# Machine-learning estimates for possibly hypothetical materials (not first-principles results)

Calculations on InSnZn4 [P6/mmm, No. 191] with ML-r²SCAN yield a real relative permittivity (n² − k²) at 633 nm of -40.
Calculations on YHfTi2Nb4Zn4 [P21/m] with ML-r²SCAN yield a real relative permittivity (n² − k²) at 633 nm of -2.